Crystal	Space group	System	Functional	Remark	Result
single-layer GaS on a Re(10-10) electrode	-	-	ML-r²SCAN+rVV10 with HSE06 band edges	this method failed a lab check	electron Schottky barrier 0.89 eV
tetragonal Ba2PdZn3Al4	P-4m2	-	ML-r2SCAN meta-GGA	-	bulk modulus B 55 GPa
amorphous B21Si19Mg39Se21	-	-	ML-r2SCAN meta-GGA	a learned potential made the glass	total dielectric constant (electronic + ionic) 12.9
tetragonal ordered ZnGe0.5Si0.5P2	I-4	Al_{Ge}	ML-r²SCAN with HSE06 band edges	further charges may be stable	acceptor level (-1/0) above Ev 0.03 eV
tetragonal ordered CuCd0.5Hg0.5S2	I-42m	migration of the Cu interstitial, ion charge: 1, path: the easiest	ML-HSE06 on a learned potential's paths	-	activation energy for migration 0.29 eV
W(110) on GeO2(110) (rutile structure)	-	-	ML-r²SCAN+rVV10	this method failed a lab check	work of separation W_sep 2.04 J m-2
orthorhombic Ca3MoN4	Pmn21	-	ML-HSE06 with spin-orbit coupling where it matters, over all directions	-	electron effective mass 2.14 m_0
ScNiSb(110) on an InN(10-10) substrate	-	-	ML-r²SCAN+rVV10	this method failed a lab check	work of separation W_sep 2.15 J m-2
(102)-oriented orthorhombic MgSnAsP surface	I212121	from the bulk band edges	ML-HSE06 hybrid DFT	-	ionization energy 5.60 eV
orthorhombic K3AuPb4	Pmmn	-	ML-HSE06 hybrid DFT	-	predicted bandgap 0.52 eV
(210)-oriented tetragonal TaMo5Pt4 surface	P4/m	-	ML-r2SCAN meta-GGA	-	surface energy per unit area 2.75 J m-2
amorphous SiO2/HfO2 interface with 10.9×10¹⁴ cations per cm² (50% Rb, 50% V) added as an oxide layer	-	-	ML-r2SCAN meta-GGA	a learned potential made the glass; this method failed a lab check; the HfO2 is largely crystalline	ΔVT -1.223 V
monolayer MoSi2N4 on Ta(110)	-	-	ML-r²SCAN+rVV10 with HSE06 band edges	this method failed a lab check	electron Schottky barrier 0.61 eV
tetragonal Na2CoC6	P4/mmm	-	ML-HSE06 hybrid DFT	-	predicted bandgap 0.85 eV
orthorhombic Y6Co2Al	Immm	-	ML-r2SCAN meta-GGA	-	predicted bandgap 0.00 eV
rhombohedral strontium orthoborate (Sr3(BO3)2)	R-3c	Li_{Sr}	ML-HSE06 hybrid DFT	further charges may be stable	acceptor level (-1/0) above Ev 0.76 eV